Surrogate-model predictions

{"formula": "baddeleyite-type HfO2", "case": "N occupying one O site in the first coordination shell of a vacancy left by a missing O atom", "xc": "ML-predicted HSE06", "remark": "shallow levels aren't counted", "energy of the 0/-1 transition below the conduction band bottom [eV]": 1.31}